crystal, symmetry, theory, predicted band gap Eg [eV]
Ba2Ti2Pb5C3O18, P-1, ML-HSE06, 3.91
B₆Cu₄O₁₃, No. 13, ML-HSE06, 3.70
HgInMg₂NaTe₅, No. 19, ML-HSE06, 1.85
GeNa₂S₂Se, No. 36, ML-HSE06+D3, 3.09
Mg₂Rb₂S₃, No. 2, ML-HSE06, 3.75
AuBa₂NTl, No. 18, ML-HSE06, 0.00
Ca₅Cu₂Ge₄S₈, No. 164, ML-HSE06, 0.97
AsCdLaO, No. 166, ML-G0W0 with spin-orbit coupling, 1.61